Estimated by a model fitted to DFT

monoclinic HfO2 (P21/c), copper-titanium pair (Cu(Hf)–Ti(Hf))
functional: estimated hybrid DFT (HSE06)
remark: shallow levels aren't counted
donor level (+1/0) above Ev: 0.54 eV

CoSi2 (Fm-3m), C migration by the vacancy mechanism, fluorite-type, on Si's site, paired with a vacancy of Si
functional: surrogate DFT (r2SCAN)
migration barrier: 1.84 eV

2H-WSe2, fluorine-tin pair (F(Se)–Sn(W))
functional: ML-predicted hybrid DFT (HSE06)
remark: shallow levels aren't counted
acceptor level (0/−1) above Ev: 0.2 eV

bixbyite In2O3 (Ia-3), Cu on In's site next to Ga on In's site
functional: estimated hybrid DFT (HSE06)
pair binding energy (positive = bound) for Cu(In)^+1 + Ga(In)^0 → (Cu(In)–Ga(In))^+1: 0.24 eV

cubic Sc2O3 (Ia-3), chlorine–vacancy pair moving on the oxygen sublattice, bixbyite, +3 charge state
functional: ML-estimated hybrid DFT (HSE06)
migration barrier: 1.88 eV

wurtzite GaN, phosphorus-vacancy pair (P(Ga)–Vac(N))
functional: ML-estimated hybrid DFT (HSE06)
pair binding energy (positive = bound) for P(Ga)^+2 + Vac(N)^+1 → (P(Ga)–Vac(N))^+3: -0.97 eV

HfSiO4 (I41/amd), Fe on Si's site next to interstitial Ni
functional: surrogate hybrid DFT (HSE06)
pair binding energy (positive = bound) for Fe(Si)^-1 + Ni(i)^+2 → (Fe(Si)–Ni(i))^+1: 1.58 eV

sinoite (Si2N2O), pair made of interstitial iron and interstitial vanadium
functional: ML-predicted hybrid DFT (HSE06)
pair binding energy (positive = bound) for neutral defects: 1.05 eV

tetragonal SnO, copper-sodium pair (Cu(Sn)–Na(Sn))
functional: surrogate hybrid DFT (HSE06)
pair binding energy (positive = bound) for neutral defects: 0.59 eV

zinc-blende ZnTe, silver-magnesium pair (Ag(Zn)–Mg(Zn))
functional: ML-estimated hybrid DFT (HSE06)
pair binding energy (positive = bound) for Ag(Zn)^0 + Mg(Zn)^0 → (Ag(Zn)–Mg(Zn))^0: 0.06 eV

monoclinic HfZrO4 (Pc), carbon-indium pair (C(O)–In(Zr)), an ordered alloy
functional: surrogate hybrid DFT (HSE06)
pair binding energy (positive = bound) for C(O)^+4 + In(Zr)^-1 → (C(O)–In(Zr))^+3: 1.31 eV

Cu2O (Pn-3m), Re migration by the interstitial mechanism, cuprite, charge +2
functional: surrogate hybrid DFT (HSE06)
migration barrier: 1.21 eV